Estimates for ideal, clean interfaces

{"formula": "cubic MgS(100)/cubic Cu3NbSe4(100)", "xc": "ML-estimated r2SCAN+rVV10", "work of separation [J/m²]": 0.6}
{"formula": "hexagonal MoTe2(0001)/rhombohedral TlBiTe2(0001)", "xc": "ML-estimated r2SCAN+rVV10", "work of separation [J/m²]": 0.3}